Estimated by a model fitted to DFT

## cubic NbC(100)/tetragonal BAsO₄(100) interface
ML-r2SCAN+rVV10 results
remark: this method failed a lab check: work of separation
work of separation: 0.66 J/m²

## I4/mcm Ta5Si3(110) on I4/mmm NbGa3(101)
ML-r2SCAN+rVV10 results
work of separation: 4.41 J/m²